Estimates for ideal, clean interfaces

We ran ML-estimated r2SCAN+rVV10 on tetragonal MnIr(110) grown on monoclinic magnesium metagermanate (110) (remark: this method failed a lab check: work of separation) and found that its work of separation (WoS) is 1.32 J m⁻².
When cubic yttrium hexaboride (111) grown on tetragonal VNi<sub>3</sub>(112) is calculated with ML-estimated r2SCAN+rVV10, the work of separation (WoS) is 3.48 J m⁻².
When tetragonal germanium dioxide (100) grown on orthorhombic calcium metaborate (001) is calculated with ML-estimated r2SCAN+rVV10, the work of separation (WoS) is 0.69 J m⁻².
When monoclinic CuAl(11-2) grown on rhombohedral boron subarsenide (10-11) is calculated with ML-estimated r2SCAN+rVV10 (remark: this method failed a lab check: work of separation), the work of separation (WoS) is 2.25 J m⁻².
We ran ML-estimated r2SCAN+rVV10 on P63mc CdSe(11-20) on R-3m Sb2Te3(0001) and found that its work of separation (WoS) is 0.22 J m⁻².
We ran ML-estimated r2SCAN+rVV10 on C2/m CuAl(11-2) on P63/mmc Tm(0001) and found that its work of separation (WoS) is 3.1 J m⁻².
When cubic Ir<sub>3</sub>Ge<sub>7</sub>(100) grown on orthorhombic ruthenium diphosphide (101) is calculated with ML-estimated r2SCAN+rVV10 (remark: this method failed a lab check: work of separation), the work of separation (WoS) is 2.45 J m⁻².
We ran ML-estimated r2SCAN+rVV10 on cubic iron disulfide (100) grown on monoclinic bismuth dioxide (100) and found that its work of separation (WoS) is 0.5 J m⁻².
When fcc copper(111) grown on trigonal BaMg<sub>2</sub>P<sub>2</sub>(10-11) is calculated with ML-estimated r2SCAN+rVV10 (remark: this method failed a lab check: work of separation), the work of separation (WoS) is 1.25 J m⁻².
We ran ML-estimated r2SCAN+rVV10 on cubic TiW(110) [bcc (110)] grown on β-Mo<sub>2</sub>N(101) and found that its work of separation (WoS) is 4.9 J m⁻².
We ran ML-estimated r2SCAN+rVV10 on bcc molybdenum(100) grown on tetragonal boron arsenate (100) (remark: this method failed a lab check: work of separation) and found that its work of separation (WoS) is 2.94 J m⁻².
We ran ML-estimated r2SCAN+rVV10 on tetragonal lead titanate (100) grown on cubic YAG(100) and found that its work of separation (WoS) is 1.8 J m⁻².
We ran ML-estimated r2SCAN+rVV10 on NaCl-type ThGe(100) grown on orthorhombic tetraindium tritelluride (010) (remark: this method failed a lab check: work of separation) and found that its work of separation (WoS) is 0.66 J m⁻².
When orthorhombic Pd<sub>7</sub>Se<sub>4</sub>(010) grown on chalcopyrite CaGeN<sub>2</sub>(100) is calculated with ML-estimated r2SCAN+rVV10 (remark: this method failed a lab check: work of separation), the work of separation (WoS) is 1.87 J m⁻².
When Cmc21 MoP2(021) on I4/mmm Ba2ZrS4(001) is calculated with ML-estimated r2SCAN+rVV10 (remark: this method failed a lab check: work of separation), the work of separation (WoS) is 0.72 J m⁻².
We ran ML-estimated r2SCAN+rVV10 on hexagonal dihafnium sulfide (10-10) grown on hexagonal carbon(0001) and found that its work of separation (WoS) is 0.34 J m⁻².
When orthorhombic Pd<sub>7</sub>Se<sub>4</sub>(110) grown on fcc nickel(100) is calculated with ML-estimated r2SCAN+rVV10, the work of separation (WoS) is 3.09 J m⁻².
We ran ML-estimated r2SCAN+rVV10 on η′-Cu<sub>6</sub>Sn<sub>5</sub>(110) grown on fcc rhodium(111) and found that its work of separation (WoS) is 3.26 J m⁻².
We ran ML-estimated r2SCAN+rVV10 on Fm-3m LaBi(100) on Fm-3m ZrC(100) and found that its work of separation (WoS) is 1.53 J m⁻².
When orthorhombic zirconium monosilicide (001) grown on fcc copper(110) is calculated with ML-estimated r2SCAN+rVV10, the work of separation (WoS) is 3.34 J m⁻².
When cubic magnesium germanide (111) grown on cubic carbon(111) is calculated with ML-estimated r2SCAN+rVV10, the work of separation (WoS) is 2.16 J m⁻².
When Pm-3m TiTc(111) on Pm-3m NbIr3(110) is calculated with ML-estimated r2SCAN+rVV10, the work of separation (WoS) is 5.92 J m⁻².
We ran ML-estimated r2SCAN+rVV10 on trigonal calcium magnesium nitride (0001) grown on MoSi2-type OsAl<sub>2</sub>(101) and found that its work of separation (WoS) is 2.04 J m⁻².
We ran ML-estimated r2SCAN+rVV10 on P4/nmm LaSF(001) on F-43m YNiBi(100) and found that its work of separation (WoS) is 1.15 J m⁻².